Estimates, from a fitted model

Columns: ML-estimated band gap [electron volts]; ML-estimated formation enthalpy [eV/atom]; ML-estimated melting point [K]
Zn0.84Hg0.16Te is 1.48 -0.51 1320
GaSb0.9Bi0.1 is 0.44 -0.19 875
Al2FeSe4 is 1.93 -0.9 1433
Cs4P4GeO12 is 6.17 -2.5 1015
Bi1.98Sb0.02S3 is 1.28 -0.30 1025
CdH8C2S2Br2N4 is 3.94 -0.30 536
Mg6NiO8 is 2.63 -2.7 2100
Al0.8Ga0.2N is 5.32 -1.5 2465
Ba3N2 is 0.82 -0.67 1203
In2Hg0.99As0.01Se4 is 1.36 -0.53 1136
KSc0.9In0.1O2 is 5.34 -3.0 1988
Si0.46Ru0.54O2 is 1.15 -2.0 1574
K4Ge2.88Si0.12Se14 is 1.98 -0.64 770
LaCu0.92Ni0.08SeO is 2.46 -2.2 1713
SbCuSiSe4 is 1.31 -0.38 875
La2HgO4 is 3.28 -2.8 1794
Eu0.9Sr0.1Te is 2.00 -1.9 1837
Cu1.95Tl0.05ZnGeS4 is 2.12 -0.58 1270
cubic Ta2Cd2S7 (Fd-3m) is 1.24 -0.9 1359
As2BeSi is 1.70 -0.29 1697
Pnma Sr2GeSe3F2 is 2.35 -2.3 1216
K2SBr6 is 2.07 -0.9 768
LaMn0.8Sr0.2O3.15 is 1.65 -3.1 1999
Al2Fe4O9 is 2.24 -2.3 1846